Properties predicted by machine learning for real and hypothetical materials (not calculations).

Ti3Hf deposited on a-HfO2, with 2 interfacial O atoms per nm² was studied in ML-r2SCAN meta-GGA (remark: a learned potential made the glass), where its work per unit area to separate the interface without relaxation equals 4.04 J m⁻².
A dilute S dopant in zirconium (Zr) (P6_3/mmc, No. 194) was studied in ML-r2SCAN meta-GGA, where its heat of solution with respect to the pure elemental solute equals -1.31 eV.